Sc2Si4O11 (C2/c) was studied in ML-r2SCAN, where its density of states effective mass of holes equals 6.7 m0.

Cu2MnS4Si (#121) was studied in ML-r2SCAN, where its density of states effective mass of holes equals 3.31 m0.

Within ML-r²SCAN+rVV10, C16H12I2CuN4O2 (#2) is found to have a density of states effective mass of holes of 7.5 m0.

F6InNi (#148) was studied in ML-r²SCAN+U, where its density of states effective mass of holes equals 7.8 m0.

Bi2MgO4 (#135) was studied in ML-r2SCAN, where its density of states effective mass of holes equals 5.2 m0.

Within ML-r²SCAN+rVV10, Rb4Ca3Cl10 (I4/mmm) is found to have a density of states effective mass of holes of 8.7 m0.

Ag3Se8TiY3 (#1) was studied in ML-r²SCAN+rVV10, where its density of states effective mass of holes equals 0.97 m0.

Within ML-r²SCAN+rVV10, Cl4InKTl2 (#10) is found to have a density of states effective mass of holes of 0.60 m0.

Within ML-r²SCAN+rVV10, C24H30Ho2O18Ta6 (#2) is found to have a density of states effective mass of holes of 9.2 m0.

Ge2O7ScY (#148) was studied in ML-r2SCAN, where its density of states effective mass of holes equals 8.8 m0.

Cr2O9Se2 (#9) was studied in ML-r2SCAN, where its density of states effective mass of holes equals 8.9 m0.

Within ML-r²SCAN+rVV10, C7H7NO2 (#62) is found to have a density of states effective mass of holes of 7.5 m0.

Ce3H9C3N2 (#146) was studied in ML-r²SCAN+rVV10, where its density of states effective mass of holes equals 18.1 m0.

Within ML-r²SCAN+rVV10, ordered Nb3Te9Ir2Br4.5Cl1.5 (#2) is found to have a density of states effective mass of holes of 3.48 m0.

Within ML-r2SCAN, InLi2S4Tl (#82) is found to have a density of states effective mass of holes of 2.16 m0.

Within ML-r2SCAN, ordered Li8NpSe1.5S4.5 (#4) is found to have a density of states effective mass of holes of 6.0 m0.

K2Cd(SeO3)2 (R-3m) was studied in ML-r2SCAN, where its density of states effective mass of holes equals 17.9 m0.

K2CaNb2O7 (Pnma) was studied in ML-r2SCAN, where its density of states effective mass of holes equals 7.3 m0.

Bi3LuSc3Te12Y (#166) was studied in ML-r²SCAN+rVV10, where its density of states effective mass of holes equals 0.75 m0.

HKMo2Na2O8 (#21) was studied in ML-r2SCAN, where its density of states effective mass of holes equals 12.9 m0.

Within ML-r²SCAN+U, SrCaF4 (Cmcm) is found to have a density of states effective mass of holes of 10.9 m0.

Ca4RaSe5 (#12) was studied in ML-r²SCAN+rVV10, where its density of states effective mass of holes equals 1.03 m0.

Au2MgO4 (#15) was studied in ML-r2SCAN, where its density of states effective mass of holes equals 4.8 m0.

BiCeNa2Se4 (#10) was studied in ML-r²SCAN+rVV10, where its density of states effective mass of holes equals 19.8 m0.